Rough figures, taken from calculations and perturbed at random

A Zr atom occupying an Al lattice site paired with a Zr atom occupying an Al lattice site (Zr_Al–Zr_Al) in AlN was studied in approximate HSE06, where its binding energy of the complex for Zr_Al⁰ + Zr_Al⁺¹ ⇌ (Zr_Al–Zr_Al)⁺¹ (isolated defects minus complex) equals 0.85 eV.
Within approximate HSE06, an Al atom occupying a Hf lattice site paired with a S atom occupying an O lattice site (Al_Hf–S_O) in baddeleyite-type HfO₂ (remark: a level of Al_Hf–S_O may be missing) is found to have a binding energy of the complex for Al_Hf⁻¹ + S_O⁺⁴ ⇌ (Al_Hf–S_O)⁺³ (isolated defects minus complex) of 3.6 eV.
A P atom occupying a Si lattice site paired with Si on the N site (P_Si–Si_N) in beta-Si₃N₄ was studied in approximate HSE06 (remark: P_Si–Si_N(-1) can rearrange into a lower defect; P_Si–Si_N can rearrange into a lower defect), where its binding energy of the complex for P_Si⁰ + Si_N⁻¹ ⇌ (P_Si–Si_N)⁻¹ (isolated defects minus complex) equals 5.23 eV.
A C atom occupying an O lattice site paired with an O vacancy (C_O–V_O) in ordered Hf₀.₅Zr₀.₅O₂ (#7) (alloy with ordered site occupancy) was studied in approximate HSE06, where its binding energy of the complex for EF at the CBM (isolated defects minus complex) equals -0.27 eV.
A N atom occupying an O lattice site paired with a W atom occupying an In lattice site (N_O–W_In) in bixbyite In₂O₃ was studied in approximate HSE06, where its binding energy of the complex for neutral defects (isolated defects minus complex) equals 2.72 eV.
Within approximate HSE06, a B substitutional paired with a B substitutional (B_Si–B_Si) in Si is found to have a binding energy of the complex for B_Si⁻¹ + B_Si⁻¹ ⇌ (B_Si–B_Si)⁻² (isolated defects minus complex) of -1.09 eV.
Li on Zn's site next to interstitial H in InGaZnO4 (P2/m) (an ordered alloy) was studied in approximate HSE06, where its binding energy of the complex for Li_Zn⁻¹ + Hᵢ⁺¹ ⇌ (Li_Zn–Hᵢ)⁰ (isolated defects minus complex) equals 0.97 eV.
A C atom occupying a Ga lattice site paired with a S atom occupying a N lattice site (C_Ga–S_N) in GaN was studied in approximate HSE06 (remark: the host may rearrange around C_Ga–S_N(0)), where its binding energy of the complex for neutral defects (isolated defects minus complex) equals 1.17 eV.
Within approximate HSE06, a Ga atom occupying a Si lattice site paired with a Hf atom occupying a Si lattice site (Ga_Si–Hf_Si) in α-quartz SiO₂ (remark: Ga_Si–Hf_Si(+1) has rearranged away from the named sites; the host may rearrange around Ga_Si–Hf_Si(+1)) is found to have a binding energy of the complex for Ga_Si⁺¹ + Hf_Si⁰ ⇌ (Ga_Si–Hf_Si)⁺¹ (isolated defects minus complex) of 0.2 eV.
An Al atom occupying a Si lattice site paired with C on the Si site (Al_Si–C_Si) in 3C-SiC (#216) was studied in approximate HSE06 (remark: Al_Si(0) may not be converged), where its binding energy of the complex for neutral defects (isolated defects minus complex) equals -0.07 eV.
Within approximate HSE06, Si on In's site next to a vacancy of In in CuAu-I ordered InGaAs2 (P-4m2) (an ordered alloy) (remark: v_In can rearrange into a lower defect) is found to have a binding energy of the complex for Si_In⁺¹ + V_In⁻² + e⁻ ⇌ (Si_In–V_In)⁻² (isolated defects minus complex) of 1.06 eV.
Within approximate HSE06, an Y atom occupying a La lattice site paired with an O vacancy (Y_La–V_O) in hexagonal La₂O₃ is found to have a binding energy of the complex for Y_La⁰ + V_O⁺¹ ⇌ (Y_La–V_O)⁺¹ (isolated defects minus complex) of 0 eV.
A B atom occupying a Ga lattice site paired with a Si atom occupying an As lattice site (B_Ga–Si_As) in GaAs was studied in approximate HSE06 (remark: B_Ga–Si_As(-1) can rearrange into a lower defect), where its binding energy of the complex for B_Ga⁰ + Si_As⁻¹ ⇌ (B_Ga–Si_As)⁻¹ (isolated defects minus complex) equals 0.3 eV.
A Ca atom occupying a Ga lattice site paired with a Si atom occupying a Ga lattice site (Ca_Ga–Si_Ga) in β-Ga₂O₃ (#12) was studied in approximate HSE06, where its binding energy of the complex for neutral defects (isolated defects minus complex) equals 4.19 eV.
Within approximate HSE06, a C atom occupying an O lattice site paired with a Cl atom occupying an O lattice site (C_O–Cl_O) in corundum (Al₂O₃) is found to have a binding energy of the complex for C_O⁰ + Cl_O⁺¹ ⇌ (C_O–Cl_O)⁺¹ (isolated defects minus complex) of 0.69 eV.
A Ga atom occupying a Sn lattice site paired with a Ta atom occupying a Sn lattice site (Ga_Sn–Ta_Sn) in cassiterite (SnO₂) was studied in approximate HSE06, where its binding energy of the complex for Ga_Sn⁻¹ + Ta_Sn⁺¹ ⇌ (Ga_Sn–Ta_Sn)⁰ (isolated defects minus complex) equals 0.35 eV.
A N substitutional paired with a Sn substitutional (N_Ge–Sn_Ge) in Ge was studied in approximate HSE06, where its binding energy of the complex for N_Ge⁰ + Sn_Ge⁰ ⇌ (N_Ge–Sn_Ge)⁰ (isolated defects minus complex) equals 0.45 eV.
Within approximate HSE06, a P atom occupying a Ge lattice site paired with a Sn atom occupying a Ge lattice site (P_Ge–Sn_Ge) in zinc-blende Si₀.₅Ge₀.₅ (alloy with ordered site occupancy) (remark: P_Ge–Sn_Ge(+1) can rearrange into a lower defect; Sn_Ge(0) can rearrange into a lower defect) is found to have a binding energy of the complex for neutral defects (isolated defects minus complex) of 0.03 eV.
Within approximate HSE06, H at an interstitial site paired with H at an interstitial site (Hᵢ–Hᵢ) in MgO is found to have a binding energy of the complex for Hᵢ⁺¹ + Hᵢ⁺¹ ⇌ (Hᵢ–Hᵢ)⁺² (isolated defects minus complex) of -0.49 eV.
Within approximate HSE06, O on F's site next to a vacancy of F in CaF2 (Fm-3m) is found to have a binding energy of the complex for O_F⁻¹ + V_F⁺¹ ⇌ (O_F–V_F)⁰ (isolated defects minus complex) of 0.8 eV.